Estimates from a network trained on simulations (not first-principles results).

When Rb2PbO2 (rubidium lead oxide) in P-1 is calculated with ML-DFT-HSE06, the total magnetic moment per atom is 0.000 Bohr magnetons per atom.